Estimates from a network trained on simulations for real and hypothetical materials (not first-principles results).

- Zn₃Co₂Al₄O₁₂ (space group C2/m): ML-r2SCAN+U, with HSE06's ε∞ static dielectric constant 8.4
- CdS(101̄0) contacted by HfNi₂Ga: ML-r2SCAN interface energy -0.15 J/m²
- Ni₅Ge₄Sc₄ (space group I4/m): ML-r2SCAN shear modulus 65 GPa
- Zn(OCs)₂·Cs₂O (space group P1): ML-r2SCAN shear modulus 7.4 GPa